About these data: all values are estimated by a machine-learned model of the named method and are neither calculated nor measured. Some random noise has been added.

Modelling the Br_O substitutional defect adjacent to an extra Co atom between lattice sites in quartz-type GeO2 with estimated HSE06, one finds that the binding energy (cost of moving the two defects far apart, all species neutral) is -0.48 eV.
For a system consisting of the Cr(110)-on-Ti-ended Mn5Si3-type Ti5Si3(0001) interface carrying a sheet density of 9.8e14 N atoms per cm² (remark: this method has passed no lab check, and failed one on pairs that react), the estimated r2SCAN+rVV10 relaxed separation work (lower of the values for leaving the impurity on the film or on the substrate) is 2.4 J/m2.
Question: For Mo on the La sublattice and interstitial O on neighbouring sites in hexagonal La2O3 (remark: all defects neutral), what is the defect-defect binding energy in estimated HSE06? Answer: 2.09 eV.
When one Ag atom in an interstitial position at the interface of Zr5Ge3 on SiGe(110) (remark: an idealized interface) is treated with estimated r2SCAN, the segregation energy (negative when the best interface site is more stable than a site inside the semiconductor) is -1.86 eV.
Going by estimated HSE06, the pairing energy (isolated neutral defects minus neutral pair, positive if bound) for the Ni_Ti substitutional defect and H substituting for O in adjacent positions in the TiO2 (P42/mnm) lattice should be 1.7 eV.
With estimated r2SCAN, the segregation energy (negative when the best interface site is more stable than a site inside the semiconductor) for one Nb atom in an interstitial position at the plane of contact between MoSi2 (MoSi2 type) and Ge(111) (remark: an idealized interface) is -3.19 eV.
For the energy of segregation (dopant at the optimal interface site minus dopant in the semiconductor) for Sn on the Ge sublattice placed at the In (body-centred tetragonal)-on-Ge(111) interface (remark: an idealized interface), the estimated r2SCAN value is -0.3 eV.
